crystal & space group & system & theory & remark & charge-state transition level (0/-) referenced to the VBM [eV] \\
\hline
ZnPdPt$_2$O$_6$ & #65 & F atom occupying an O lattice site (FO) & ML-HSE06 & further charges may be stable & 1.60 \\
RhBiSe & P213 & Rh vacancy & ML-HSE06 & further charges may be stable & 0.27 \\
ordered Ga$_{0.5}$Al$_{0.5}$Sb & #160 & Sn atom occupying a Ga lattice site (SnGa) & ML-HSE06 & further charges may be stable & 1.22 \\
Pd$_3$P$_2$S$_8$ & #164 & As atom occupying a S lattice site (AsS) & ML-HSE06 & further charges may be stable & 1.14 \\
zinc-blende ZnTe & - & Sn atom occupying a Te lattice site (SnTe) & ML-r2SCAN+rVV10 with HSE06 band edges & further charges may be stable & 0.89 \\
Ag$_8$PbCd$_{15}$Ga$_8$S$_{32}$ & #1 & Ga monovacancy (VGa) & ML-HSE06 & further charges may be stable & 0.80 \\
Cu$_2$BeSiSe$_4$ & #121 & Ni atom occupying a Cu lattice site (NiCu) & ML-HSE06 & further charges may be stable & 1.63 \\
MgZn3O4 & Cm & interstitial H & ML-DD-RSH-CAM & further charges may be stable & 4.96 \\
LaBiCu2O2Se2 & P4mm & Mg on La's site & ML-r2SCAN with HSE06 band edges & further charges may be stable & 0.02 \\
Ga$_2$GeTe & #122 & Sb atom occupying a Te lattice site (SbTe) & ML-r2SCAN+rVV10 with HSE06 band edges & further charges may be stable & 0.00 \\
CdSb & #61 & C atom occupying a Sb lattice site (CSb) & ML-HSE06 & further charges may be stable & 0.00 \\
Bi2MgSe4 & R-3m & Sb on Se's site & ML-r2SCAN+rVV10 with HSE06 band edges & further charges may be stable & 0.12 \\
P & #64 & P self-interstitial (P$_\text{i}$) & ML-r2SCAN+rVV10 with HSE06 band edges & further charges may be stable & 0.15 \\
BaAl4O7 & Pmn21 & K on Ba's site & ML-DD-RSH-CAM & further charges may be stable & 2.46 \\
ordered Ti$_{0.5}$Zr$_{0.5}$O$_2$ & #8 & Zr monovacancy (VZr) & ML-r2SCAN with HSE06 band edges & further charges may be stable & 1.40 \\
Hg$_2$CdS$_3$ & #5 & Hg on the S site (HgS) & ML-HSE06 & further charges may be stable & 1.94 \\
MgCdGe2As4 & I-4 & Al on Ge's site & ML-r2SCAN+rVV10 with HSE06 band edges & further charges may be stable & 0.00 \\
Ca$_2$ZrO$_4$ & #55 & Nb atom occupying a Zr lattice site (NbZr) & ML-r2SCAN with HSE06 band edges & further charges may be stable & 5.10 \\
BaSi$_7$N$_{10}$ & #7 & C atom occupying a N lattice site (CN) & ML-r2SCAN with HSE06 band edges & further charges may be stable & 1.93 \\
KGdTe$_2$ & #166 & Sr atom occupying a K lattice site (SrK) & ML-r2SCAN with HSE06 band edges & further charges may be stable & 2.23 \\
Tl3Al7S12 & P21 & Al on S's site & ML-r2SCAN+rVV10 with HSE06 band edges & further charges may be stable & 2.33 \\
Cu$_2$BeSiS$_4$ & #121 & S monovacancy (VS) & ML-DD-RSH-CAM & further charges may be stable & 2.12 \\
Ga$_2$TeS$_4$ & #87 & N atom occupying a S lattice site (NS) & ML-HSE06 & further charges may be stable & 0.53 \\
BaWO4 & P21/c & N on O's site & ML-HSE06 & further charges may be stable & 2.18 \\